According to ML-r²SCAN+rVV10 with HSE06 band edges, Ti(0001) on a Na2O(110) (antifluorite type) substrate has an n-type Schottky barrier of -0.03 eV. At the ML-LDA level, ErNi2La (space group Fm-3m, #225) shows a bulk modulus K of 94 GPa. At the ML-r²SCAN+rVV10 with HSE06 band edges level, Fm-3m TaN(100) on Fm-3m Cs2ZrF6(100) (remark: this method failed a lab check) shows an n-type Schottky barrier of 1.03 eV. At the ML-r2SCAN level, VMn2Ag9 (space group P4/mmm, #123) shows a plasma energy ħω_p of 4.15 eV. According to ML-r2SCAN, the (10-13) surface of Sr2Ga3Sn (space group P3m1) has a surface formation energy of 0.75 J m-2. According to ML-r2SCAN, the Zn3MnSe4(110) surface (space group I-42m, #121) has an ionisation energy of 5.91 eV. According to ML-r²SCAN+rVV10 with HSE06 band edges, Ni(111) on ZnGa2O4(001) (spinel structure) has an n-type Schottky barrier of 1.24 eV. According to ML-r2SCAN, Be3Zn4CdTe4S4 (space group C222_1, #20) has a predicted energy band gap of 2.35 eV. According to ML-r²SCAN, quasi-harmonic to first order, ZrTiN (space group I4_1md, #109) has a direction-averaged linear expansion coefficient αL(300 K) computed with the r2SCAN functional of 5.2 ppm/K. According to ML-r²SCAN+rVV10, ordered Mg3CdSiTe1.5Se4.5 (space group P2_1, #4) has a hole effective mass of 1.59 m_e. According to ML-r²SCAN with HSE06 band edges, Sc5Si3 on F-terminated diamond(001) (remark: this method failed a lab check) has an n-type Schottky barrier of 0.44 eV. At the ML-r2SCAN level, CaLu2Pd9 (space group P4/mmm) shows a predicted energy band gap of 0.00 eV. At the ML-r²SCAN+rVV10 level, α-Ti3SiC2(0001)/cubic NbRuSb(110) (remark: this method failed a lab check) shows a work of separation of 4.00 J m-2. According to ML-r2SCAN, (Nb,Zr)Ox-inserted amorphous SiO2/HfO2 at a cation dose of 10.9×10¹⁴ cm⁻² (50% Nb, 50% Zr) (remark: a learned potential made the glass; this method failed a lab check; the HfO2 is largely crystalline) has a ΔVt of -0.114 V. According to ML-HSE06, Ca2TiO4 (space group P4_122, #91) has a predicted energy band gap of 5.18 eV. At the ML-HSE06 level, SrIn2Ge2 (space group P-3m1, #164) shows a predicted energy band gap of 0.00 eV. According to ML-HSE06, O at the F position (OF) in YIrF6 (space group R-3, #148) (remark: further charges may be stable) has a (0/+) level relative to the valence band maximum of 0.49 eV. According to ML-r²SCAN+rVV10, amorphous Ge45Sb31Se13Te11 (remark: a learned potential made the glass) has a material density of 5.54 g/cc. According to ML-r2SCAN, ordered SiSe0.25S0.75 (space group P-1, #2) has a predicted energy band gap of 0.28 eV. At the ML-r2SCAN level, Sc6AsPd5 (space group Cmmm, #65) shows a plasma energy ħω_p of 4.43 eV. At the ML-r²SCAN+rVV10 with HSE06 band edges level, the Bi self-interstitial (Bi_i) in Mn4Zn2Bi4S5O7 (space group P2_1, #4) (at the defect's most favorable μ limit) (remark: further charges may be stable) shows a formation energy with the Fermi level at midgap of 2.53 eV. According to ML-r2SCAN, Li2Sr4Cd3P6 (space group Cmcm, #63) has a bulk modulus K of 54 GPa. At the ML-r2SCAN level, the (100) surface of PbCu3Ni4V16O48 (space group C2) shows a surface formation energy of 0.58 J m-2. According to ML-r²SCAN+rVV10, the (010) surface of Cu2In2SiS6 (space group Cc) has an ionisation energy of 5.50 eV. According to ML-r²SCAN+rVV10, Ca(111) on a KTaO3(110) (cubic perovskite type) substrate (remark: this method failed a lab check) has a work of separation of 1.75 J m-2. At the ML-HSE06+SOC level, the GaPSb (Sb content 50%)/AlGaP (Al content 93.75%) heterojunction (substrate: GaAs(110)) (remark: this method failed a lab check) shows an Ev(GaP0.5Sb0.5) - Ev(Al0.9375Ga0.0625P) of 1.29 eV. At the ML-r²SCAN+rVV10 level, B2 NdZn(100)/cubic KBr(100) (remark: this method failed a lab check) shows a work of separation of 0.43 J m-2. According to ML-r²SCAN+rVV10, 1L ZrNCl on a CoSi2(111) electrode has a rigid work of separation of 0.27 J m-2. According to ML-r²SCAN with HSE06 band edges, As at the Se position (AsSe) in BiRhSe (space group P2_13, #198) (remark: further charges may be stable) has an acceptor ionization energy (−/0) of 0.00 eV. According to ML-r²SCAN+rVV10, amorphous Ge0.87Ta0.13O2.065 (remark: a learned potential made the glass) has a Young's modulus E of 50.6 GPa. At the ML-r²SCAN+U and HSE06 level, CaCo2(HPO3)3 (space group Cm, #8) shows a low-frequency dielectric constant of 7.2. At the ML-r²SCAN+U level, SrZn2Se3 (space group Cmmm, #65) (remark: without LO-TO splitting) shows an ω_max(Γ) of 247 cm-1.